Values estimated by a neural network for real and hypothetical materials (not calculations):

ML-r2SCAN+rVV10 with HSE06 band edges predicts that Pnma Sb2S3(100) on F-43m InSb(110) has a ΔEv (Sb2S3 relative to InSb) of -1.3 eV.
ML-r2SCAN+rVV10 with HSE06 band edges predicts that Cc Cu2GeS3(010) on R-3 CaMgC2O6(10-14) has a ΔEv (Cu2GeS3 relative to CaMgC2O6) of 3.5 eV.
ML-r2SCAN+rVV10 with HSE06 band edges gives SrO(100) (Fm-3m) grown on KCl(100) (Fm-3m) a ΔEv (SrO relative to KCl) of 2.3 eV.
ML-r2SCAN+rVV10 with HSE06 band edges gives BaHCl(001) (P4/nmm) grown on CuInS2(101) (I-42d) a ΔEv (BaHCl relative to CuInS2) of -1.0 eV.
ML-r2SCAN+rVV10 with HSE06 band edges predicts that CaGeN2(110) (I-42d) grown on SrCuAs(0001) (P6_3/mmc), fit 2 has a ΔEv (CaGeN2 relative to SrCuAs) of -2.4 eV.
ML-r2SCAN+rVV10 with HSE06 band edges gives Sb2S3(101) (Pnma) grown on MgF2(101) (P4_2/mnm) a ΔEv (Sb2S3 relative to MgF2) of 4.4 eV.
ML-r2SCAN+rVV10 with HSE06 band edges predicts that AlInAs2(100) (P-4m2) [zincblende (110)] grown on InPO4(011) (Cmcm) has a ΔEv (AlInAs2 relative to InPO4) of 2.9 eV.
ML-r2SCAN+rVV10 with HSE06 band edges predicts that AgAlS2(101) (I-42d) grown on HfO2(110) (Fm-3m) has a ΔEv (AgAlS2 relative to HfO2) of 2.3 eV.
ML-r2SCAN+rVV10 with HSE06 band edges predicts that Pm-3m KZnF3(100) on C2/m Gd3BiO3(100) (remark: 4f levels left out) has a ΔEv (KZnF3 relative to Gd3BiO3) of -6.0 eV.
ML-r2SCAN+rVV10 with HSE06 band edges gives P4mm BaTiO3(100) on P4/mbm RbAlF4(001) a ΔEv (BaTiO3 relative to RbAlF4) of 2.1 eV.
ML-r2SCAN+rVV10 with HSE06 band edges gives P21/m TiS3(001) on I-42m Ag2ZnSnS4(103) a ΔEv (TiS3 relative to Ag2ZnSnS4) of 0.0 eV.
ML-r2SCAN+rVV10 with HSE06 band edges gives Ga2Te5(101) (I4/m) grown on MgMoN2(0001) (P6_3/mmc) a ΔEv (Ga2Te5 relative to MgMoN2) of -1.1 eV.
ML-r2SCAN+rVV10 with HSE06 band edges gives LaAlO3(0001) (R-3c) grown on LaBO3(101) (Pnma) a ΔEv (LaAlO3 relative to LaBO3) of 0.0 eV.
ML-r2SCAN+rVV10 with HSE06 band edges gives NaBr(100) (Fm-3m) grown on RuGa2(111) (Fddd) a ΔEv (NaBr relative to RuGa2) of -3.7 eV.
ML-r2SCAN+rVV10 with HSE06 band edges gives AgLaOS(001) (P4/nmm) grown on VFeSb(110) (F-43m) a ΔEv (AgLaOS relative to VFeSb) of -0.6 eV.
ML-r2SCAN+rVV10 with HSE06 band edges gives IrF3(10-14) (R-3c) grown on InSe(0001) (P6_3/mmc) a ΔEv (IrF3 relative to InSe) of -0.1 eV.